## KHf6Se8 (P-6)
ML-r²SCAN results
electrical resistivity at 300 K: 127 micro-ohm cm